Surrogate-model predictions for real and hypothetical materials (not simulated directly).

formula; functional; remark; result
F-43m AlP(100) on R-3c NdAlO3(11-20); ML-r²SCAN+rVV10 with HSE06 band edges; 4f levels left out; valence band offset (AlP relative to NdAlO3) 2.90 eV
barium fluoride (110)/Sr2In2O5(100); ML-r²SCAN+rVV10 with HSE06 band edges; -; valence band offset (BaF2 relative to Sr2In2O5) -4.09 eV
potassium zinc fluoride (110)/hexagonal cadmium sulfide (10-10); ML-r²SCAN+rVV10 with HSE06 band edges; -; valence band offset (KZnF3 relative to CdS) -2.45 eV
magnesium antimonate (101)/LiAlGe(110), fit 2; ML-r²SCAN+rVV10 with HSE06 band edges; -; valence band offset (MgSb2O6 relative to LiAlGe) -3.44 eV